Surrogate-model predictions:

ML-HSE06 hybrid DFT run on rhombohedral Y6SeO12 [R-3], N on the O site (remark: further charges may be stable) finished: charge-state transition level (0/-) referenced to the VBM = 2.1 eV
ML-r2SCAN+rVV10 with HSE06 band edges run on rhombohedral bismuth gold sulfide BiAuS3 [R3m], N on the S site (remark: further charges may be stable) finished: charge-state transition level (0/-) referenced to the VBM = 0.3 eV
ML-r2SCAN+rVV10 with HSE06 band edges run on orthorhombic tungsten molybdenum selenide WMoSe4 [Cmm2], Er on the W site (remark: further charges may be stable; 4f levels left out) finished: charge-state transition level (0/-) referenced to the VBM = 0.2 eV
ML-HSE06 hybrid DFT run on hexagonal rubidium nickel sulfide Rb2Ni3S4 [P63/mmc], missing S atom (remark: further charges may be stable) finished: charge-state transition level (0/-) referenced to the VBM = 1.8 eV
ML-r2SCAN+rVV10 with HSE06 band edges run on BaBi2S4 [Cmcm], Cs on Ba's site (remark: further charges may be stable) finished: charge-state transition level (0/-) referenced to the VBM = 0.1 eV
ML-r2SCAN with HSE06 band edges run on La2BiAsO6 [Cmc21], Pb on Bi's site (remark: further charges may be stable) finished: charge-state transition level (0/-) referenced to the VBM = 1.1 eV
ML-r2SCAN+rVV10 with HSE06 band edges run on chalcopyrite MgSiSb2, Al on the Si site (remark: further charges may be stable) finished: charge-state transition level (0/-) referenced to the VBM = 0.0 eV
ML-r2SCAN+rVV10 with HSE06 band edges run on tetragonal Cu2MgGeTe4 [I-42m], Sc on the Ge site (remark: further charges may be stable) finished: charge-state transition level (0/-) referenced to the VBM = 0.0 eV
ML-HSE06 hybrid DFT run on monoclinic barium lanthanum niobium arsenide Ba2La2NbAs5 [C2], native As interstitial (remark: further charges may be stable) finished: charge-state transition level (0/-) referenced to the VBM = 0.4 eV
ML-HSE06 hybrid DFT run on tetragonal BAsO4 (boron arsenate) [I-4], Zn on the B site (remark: further charges may be stable) finished: charge-state transition level (0/-) referenced to the VBM = 1.4 eV
ML-r2SCAN with HSE06 band edges run on Cs2Ca(TeO3)2 [R-3m], Li on Ca's site (remark: further charges may be stable) finished: charge-state transition level (0/-) referenced to the VBM = 1.4 eV
ML-r2SCAN with HSE06 band edges run on ZnInGaO4 [R3m], Li on Zn's site (remark: further charges may be stable) finished: charge-state transition level (0/-) referenced to the VBM = 0.8 eV